Sr23CaNb4O32 in P1 by ML-DFT-r2SCAN -> bulk modulus K 93 GPa
La4MgGe2 in Cc, No. 9 by ML-DFT-PBEsol -> bulk modulus K 46.1 GPa
RbBaNbS4 in Pnma, No. 62 by ML-r²SCAN+rVV10 -> bulk modulus K 26.7 GPa
V7(BO3)8 in P1, No. 1 by ML-r²SCAN+U -> bulk modulus K 172 GPa
Sc15CoGe32 in Cm by ML-DFT-r2SCAN -> bulk modulus K 87 GPa
Ba2LuInSe5 in Cmc21 by ML-r²SCAN+rVV10 -> bulk modulus K 41.9 GPa
AgZn2O(BO3) in P21/c, No. 14 by ML-DFT-r2SCAN -> bulk modulus K 90 GPa
MgAl3Ni5Mo in Immm by ML-DFT-r2SCAN -> bulk modulus K 169 GPa
YRhP in I41md by ML-DFT-r2SCAN -> bulk modulus K 142 GPa
Ca2MgZn2O5 in Pnma, No. 62 by ML-DFT-r2SCAN -> bulk modulus K 129 GPa
SrRh2P2 in I4/mmm, No. 139 by ML-DFT-r2SCAN -> bulk modulus K 93 GPa
K8Hg2In5VTe16 in I-4m2, No. 119 by ML-r²SCAN+rVV10 -> bulk modulus K 22.4 GPa
Cs3Ce2Br9 in P63/mmc, No. 194 by ML-r²SCAN+rVV10 -> bulk modulus K 15.4 GPa
K2MoO4 in R-3 by ML-DFT-r2SCAN -> bulk modulus K 27.3 GPa
CaMg4Rh2 in P42/mnm, No. 136 by ML-r²SCAN+rVV10 -> bulk modulus K 66 GPa
Nb3Rh in Immm, No. 71 by ML-DFT-PBEsol -> bulk modulus K 217 GPa